Estimates from a network trained on simulations for real and hypothetical materials (not calculations).

| Formula | Symmetry | Theory | mh [mₑ] |
|---|---|---|---|
| Nd2TeO6 | Pbcm | ML-r2SCAN+U | 4.5 |
| monoclinic NbO13SbTi4 | P2/m | ML-r2SCAN+U | 2.42 |